{"compound": "Ba₂RhGe₂ (barium rhodium germanide)", "space_group": "C2/m, #12", "method": "ML-r2SCAN", "V/N [Å³ per atom]": 28.7}
{"compound": "Sc6Ge2BiSe3", "space_group": "P-62m", "method": "ML-r2SCAN", "CIELAB lightness L*": 70.4}